All values below are estimates from a machine-learned model of what the named method would give, not calculations or measurements. Some random noise has been added.

With ML-hybrid DFT (HSE06), the pair binding energy (positive means attraction) for neutral pair from neutral constituents for Cl on O's site next to interstitial Mo in alpha-quartz GeO2 (P3121) is -0.4 eV.
Our ML-hybrid DFT (HSE06) estimate of the complex binding energy (energy released on pairing) for neutral defects for Mn on Ti's site next to interstitial Ru in tetragonal SrTiO3 (I4/mcm) is about 3.1 eV.
Note on the scandium–hydrogen complex (Sc_{Ge}–Hᵢ) in rutile GeO₂: binding energy Eb (energy cost of separating the pair) for neutral pair from neutral constituents with ML-hybrid DFT (HSE06) is about 3.38 eV.
Note on the (B_In + Be_In) complex in cubic In2O3: pair binding energy (isolated defects minus complex) for neutral pair from neutral constituents with ML-hybrid DFT (HSE06) is 0.58 eV.
Estimated binding energy (positive if they attract) (between neutral defects) for the C–Pd complex (C_O–Pd_Si) in quartz (silica) (P3221) (ML-hybrid DFT (HSE06)): about 3.8 eV.
For C on O's site next to interstitial Mo in rhombohedral LaAlO3 (R-3c), the E_bind for neutral defects (positive means attraction) expected from ML-hybrid DFT (HSE06) is about 5.1 eV.
The ML-hybrid DFT (HSE06) value of the association energy for neutral pair from neutral constituents (isolated defects minus complex) for a pair made of the vanadium interstitial and the chromium interstitial in A-lanthanum oxide is about 1.9 eV.
[ML-hybrid DFT (HSE06)] The binding energy (positive if they attract) (between neutral defects) for a Si(O)-Cl(O) pair in antiferrodistortive SrTiO3 is about 0.7 eV.
Evaluating the pairing energy (isolated defects minus complex) for neutral pair from neutral constituents for interstitial Fe neighboring interstitial Nb (Feᵢ–Nbᵢ) in cuprite (cuprous oxide) with ML-hybrid DFT (HSE06) gives 2.26 eV.
